Values estimated by a neural network for known or invented materials (not calculations):

ML-PBEsol predicts that Ca2CuIn3 in Pmm2, no. 25 has a bulk modulus K of 47 GPa.
ML-r2SCAN+rVV10 predicts that Sb4(P2S6)3 in P2_1/c, no. 14 has an average electron effective mass of 1.3 m₀.